Machine-learning estimates, not calculations

Crystal; Theory; Remark; Ideal work of separation [J/m^2]
platinum silicide (100)/lanthanum niobate (010) junction; estimated r2SCAN+rVV10; this method failed a lab check: work of separation; 1.06